Formula	Space group	Functional	Onset of direct absorption at 10 per μm [eV]
Mn2V4Cl3F9	C2/m	ML-r2SCAN+U+rVV10 shifted to the HSE06 gap	5.57
K6CdTe6O4	P2/m	ML-r2SCAN+rVV10 shifted to the HSE06 gap	2.11
ZnAt	P-3m1, No. 164	ML-r2SCAN+rVV10 shifted to the HSE06 gap	3.09
NaLaN4H8	C2/c, No. 15	ML-r2SCAN shifted to the HSE06 gap	5.47
LaCuO2	P21/c	ML-r2SCAN+rVV10 shifted to the HSE06 gap	3.75
Cd3Mg2S5	I-4m2, No. 119	ML-r2SCAN+rVV10 shifted to the HSE06 gap	4.08
In10Ca3Sr2Te20	P2/m, No. 10	ML-r2SCAN+rVV10 shifted to the HSE06 gap	2.36
Ag2CeSr2S5	C2/m, No. 12	ML-r2SCAN shifted to the HSE06 gap	2.30
Cd2ScNaFr2Cl10	P2_1/c, No. 14	ML-r2SCAN+rVV10 shifted to the HSE06 gap	5.60
Mg2BaSi2O7	Pnma, No. 62	ML-r2SCAN shifted to the HSE06 gap	7.85
Ca3WO5Cl2	Pnma	ML-r2SCAN shifted to the HSE06 gap	5.74
Ba6Ga5As7P2	P-1	ML-r2SCAN+rVV10 shifted to the HSE06 gap	2.16